Machine-learning estimates, not calculations

Pd2Si(10-10)/SmRh(110) by ML-r2SCAN+rVV10 => work of separation 2.96 J/m²